Rough figures, taken from calculations and perturbed at random

{"compound": "polar orthorhombic HfO₂", "space_group": "Pca2₁, no. 29", "system": "interstitial Na diffusion, q = +1", "method": "approximate r2SCAN meta-GGA", "remark": "2 of the search's elastic bands or relaxations gave no result, which could hide a lower path", "migration barrier (along [0 0 1]) [eV]": 1.67}